Machine-learning estimates, not calculations

Formula & Space group & Case & Theory & Migration barrier [eV] \\
\hline
MgO & Fm-3m & Na migration by the interstitial mechanism, rock-salt, charge +1 & ML-hybrid DFT (HSE06) & 1.01 \\
wurtzite beryllium monoxide & - & migration of the P_O–Vac_O pair, +1 charge state & ML-hybrid DFT (HSE06) & 2.96 \\
TiO2 & P42/mnm & Lu migration by the vacancy mechanism, rutile, on Ti's site, paired with a vacancy of Ti, charge -5 & ML-hybrid DFT (HSE06) & 2.11 \\
3C-carborundum & - & migration of the magnesium interstitial, +2 charge state & ML-estimated DFT (r2SCAN) & 2.42 \\
zircon-type hafnium(IV) silicate & - & migration of the bismuth interstitial, +3 charge state & ML-estimated DFT (r2SCAN) & 1.39 \\
ZnO & P63mc & Ni migration by the interstitial mechanism, wurtzite, charge +1 & surrogate hybrid DFT (HSE06) & 0.41 \\
monoclinic hafnium dioxide & - & migration of the iron interstitial, neutral & surrogate DFT (r2SCAN) & 2.31 \\
GaN (gallium mononitride) & - & migration of the titanium interstitial, +4 charge state & ML-DFT (r2SCAN) & 1.72 \\
GaP (gallium monophosphide) & - & migration of the Nb_Ga–Vac_Ga pair, -1 charge state & estimated hybrid DFT (HSE06) & 2.24 \\
orthorhombic nickel monosilicide & - & migration of the Ru_Si–Vac_Si pair & ML-estimated DFT (r2SCAN) & 1.92 \\
AlN (aluminium nitride) & - & migration of the rhenium interstitial, +2 charge state & estimated DFT (r2SCAN) & 2.08 \\
ZnSe (zinc monoselenide) & - & migration of the phosphorus interstitial, -1 charge state & surrogate hybrid DFT (HSE06) & 0.93 \\